Surrogate-model predictions

- film of P6<sub>3</sub>/mmc Ti<sub>3</sub>AlC<sub>2</sub> (0001) on I-42d CuAlSe<sub>2</sub> (110): ML-r²SCAN+rVV10 (remark: this method failed a lab check: work of separation) work of separation 2.66 J/m²
- TiAl-terminated Ti<sub>3</sub>AlN (111)/Pt (001) interface: ML-r²SCAN+rVV10 (remark: this method has passed no lab check, and failed one on pairs that react) work of separation 6.04 J/m²
- film of I4/mmm TiAl<sub>3</sub> (112) on Pm-3m NbIr<sub>3</sub> (110): ML-r²SCAN+rVV10 work of separation 5.08 J/m²
- film of I4<sub>1</sub>/amd ThCl<sub>4</sub> (001) on R-3m KSmS<sub>2</sub> (10-14): ML-r²SCAN+rVV10 work of separation 0.56 J/m²
- film of P6<sub>3</sub>/mmc LaSeF (0001) on Pnna GeAsSe (001): ML-r²SCAN+rVV10 work of separation 0.27 J/m²
- Sr-terminated SrVO<sub>3</sub> (001)/Fe (110) interface: ML-r²SCAN+rVV10 (remark: this method has passed no lab check, and failed one on pairs that react) work of separation 1.21 J/m²
- film of Pm-3n V<sub>3</sub>Si (100) on Pnma Ca<sub>2</sub>Si (100): ML-r²SCAN+rVV10 (remark: this method failed a lab check: work of separation) work of separation 1.93 J/m²
- film of P6/mmm YGa<sub>2</sub> (0001) on P6<sub>3</sub>/mmc YSF (0001): ML-r²SCAN+rVV10 (remark: this method failed a lab check: work of separation) work of separation 1.52 J/m²
- ScB<sub>2</sub> (10−11)/Cu<sub>3</sub>Au (111) interface: ML-r²SCAN+rVV10 (remark: this method has passed no lab check, and failed one on pairs that react) work of separation 2.87 J/m²
- R-3c Al2O3(0001) on P63mc PbI2(0001): ML-r²SCAN+rVV10 work of separation 0.37 J/m²
- film of Fddd TiSi<sub>2</sub> (111) on P2<sub>1</sub>3 RuGe (100): ML-r²SCAN+rVV10 (remark: this method failed a lab check: work of separation) work of separation 3.13 J/m²
- film of C2/c Ba<sub>2</sub>ZnO<sub>3</sub> (001) on P-4m2 Ga<sub>2</sub>AsP (001) [zincblende (100)]: ML-r²SCAN+rVV10 work of separation 1.06 J/m²
- film of Fm-3m Au (110) on P6<sub>3</sub>/mmc SrIn<sub>2</sub>P<sub>2</sub> (0001): ML-r²SCAN+rVV10 (remark: this method failed a lab check: work of separation) work of separation 2.2 J/m²
- film of Fd-3m Ti<sub>2</sub>C (111) on R-3m PtTe (0001): ML-r²SCAN+rVV10 work of separation 2.83 J/m²
- film of P2/c ZnWO<sub>4</sub> (010) on Pbcn AlTaO<sub>4</sub> (010): ML-r²SCAN+rVV10 work of separation 1.6 J/m²
- film of Fm-3m SrF<sub>2</sub> (110) on F-43m CdS (100): ML-r²SCAN+rVV10 work of separation 0.69 J/m²
- film of Pnna BiNbO<sub>4</sub> (110) on Fd-3m C (111): ML-r²SCAN+rVV10 work of separation 3.03 J/m²
- film of R-3c Ni<sub>3</sub>C (01-12) on Pm-3m YPt<sub>3</sub> (111): ML-r²SCAN+rVV10 work of separation 3.65 J/m²
- film of Pnma ZrGe (010) on Pnma TiSi (110): ML-r²SCAN+rVV10 work of separation 2.35 J/m²
- film of P2<sub>1</sub>3 CoSi (100) on P6<sub>3</sub>/mmc Os (0001): ML-r²SCAN+rVV10 work of separation 4.31 J/m²
- P6/mmm ScB2(0001) on P-3m1 PtTe2(0001): ML-r²SCAN+rVV10 work of separation 2.02 J/m²
- film of I4<sub>1</sub>/amd Sn (110) on P4/nmm LaOBr (001): ML-r²SCAN+rVV10 (remark: this method failed a lab check: work of separation) work of separation 0.34 J/m²
- film of Fddd TiSi<sub>2</sub> (010) on P6<sub>3</sub>/mmc Na<sub>3</sub>P (0001): ML-r²SCAN+rVV10 (remark: this method failed a lab check: work of separation) work of separation 1.27 J/m²
- film of P6/mmm CoSn (10-10) on P-3m1 TiSe<sub>2</sub> (0001): ML-r²SCAN+rVV10 work of separation 1.05 J/m²
- film of Pm-3m Sr<sub>3</sub>SnO (100) on Pnma Pt<sub>3</sub>Ge<sub>2</sub> (101): ML-r²SCAN+rVV10 work of separation 1.96 J/m²
- film of P6/mmm ThNi<sub>2</sub> (10-10) on Ibam V<sub>6</sub>Si<sub>5</sub> (011): ML-r²SCAN+rVV10 work of separation 4.39 J/m²
- R-3m Sb(0001) on Pm-3m TbHg(111): ML-r²SCAN+rVV10 work of separation 1.99 J/m²
- F-43m ZnTe(110) on F-43m HoNiSb(110): ML-r²SCAN+rVV10 work of separation 1.52 J/m²
- film of I4/mmm Ca<sub>4</sub>P<sub>2</sub>O (110) on Pm-3m KMgF<sub>3</sub> (100): ML-r²SCAN+rVV10 work of separation 0.59 J/m²
- film of P6/mmm BaAg<sub>5</sub> (0001) on P6/mmm ThNi<sub>2</sub> (0001): ML-r²SCAN+rVV10 work of separation 2.59 J/m²
- film of Pm-3m PrMg (100) on F-43m GaAs (110): ML-r²SCAN+rVV10 (remark: this method failed a lab check: work of separation) work of separation 2.11 J/m²
- film of P6<sub>3</sub>/mmc PtSb (10-11) on P2<sub>1</sub>/m TaSe<sub>3</sub> (10-1): ML-r²SCAN+rVV10 work of separation 0.6 J/m²